Estimated by a model fitted to DFT

Q: What does ML-predicted DFT-HSE06 give for a defect pair of an interstitial Fe atom and an interstitial F atom in monoclinic HfO₂ (P2₁/c)?
A: The binding energy of the complex for n-type limit, EF = Ec (> 0 is attractive) is 0.09 eV.